ML-r2SCAN meta-GGA predicts that the carbon–potassium anti-site defect pair in C6H9KO8 [P21, No. 4] (charge: 0) has an energy cost of swapping two nearby atoms of 4.73 eV. ML-r2SCAN meta-GGA predicts that RuO2 on InGaP2(001) has a γ_int of -2.03 J m-2. ML-r2SCAN meta-GGA gives CaSbVO6 [P312, No. 149] an ε(0) of 22.7. ML-r2SCAN meta-GGA predicts that HfSeO5 [C2/c] has a κL (avg., isotopically pure, 300 K, r2SCAN-BTE) of 4.7 W m-1 K-1. ML-r2SCAN+rVV10 predicts that P63/mmc Hf(0001) on Fd-3m ZnAl2O4(110) (remark: this method failed a lab check) has a work of separation per unit area of 2.82 J m-2. ML-r2SCAN meta-GGA predicts that Ca3VRu4Rh4O24 [R3m, No. 160] has a modulus of rigidity of 63 GPa. ML-r2SCAN with HSE06 band edges predicts that the Vac_{Ti} defect in ordered Ba2Zr0.25Ti0.75GeTe6 [R-3m, No. 166] (under the most favorable growth conditions for the defect) (remark: further charges may be stable) has an E_form (EF at midgap) of 1.28 eV. ML-r2SCAN meta-GGA predicts that Sr2CaGa7As2N9 [P4/mmm] has a hole effective mass of 1.13 m0. ML-r2SCAN+D3 gives amorphous silicon-antimony-selenium-sulfur (4 at.% Si, 12 at.% Sb, 35 at.% Se and 49 at.% S) (remark: a learned potential made the glass) a formation energy of -0.03 eV per atom. ML-r2SCAN+rVV10 predicts that CuRuO4 [P2/c, No. 13] has an estimated band gap Eg of 0.00 eV. ML-r2SCAN meta-GGA gives ordered Sr3Ta0.5Nb0.5P3O [Pnma, No. 62] (remark: without LO-TO splitting) a highest-frequency Γ mode without LO–TO splitting of 744 cm^-1. ML-r2SCAN meta-GGA predicts that a neutral O vacancy in Ca4PtO6 [R-3c] (O-rich) has a ΔEf of 3.47 eV. an ML model of a dielectric-dependent hybrid + spin-orbit coupling predicts that the LaAlO3/KNbO3 heterojunction grown on SrTiO3(001) (remark: this method failed a lab check) has a CBO (KNbO3 − LaAlO3) of -2.51 eV. ML-HSE06 hybrid DFT predicts that CrHfTaO6 [P42nm] has an optical dielectric constant of 4.68. ML-r2SCAN meta-GGA gives HoTiSi [Pnma, No. 62] a formation energy of -0.69 eV per atom. ML-r2SCAN+rVV10 predicts that Y9Ag9Bi2Pd12 [P1] has an estimated band gap Eg of 0.00 eV.